Within ML-r2SCAN+rVV10 with HSE06 band edges, a cubic Na₂Se(111)/tetragonal Ba₂PbO₄(110) junction is found to have a valence band offset ΔEv (positive if lower in the substrate) of 1.0 eV. Within ML-r2SCAN+rVV10, a hexagonal BN(0001)/cubic SnTe(110) junction (remark: this method failed a lab check) is found to have an interface separation energy of 0.3 J/m2.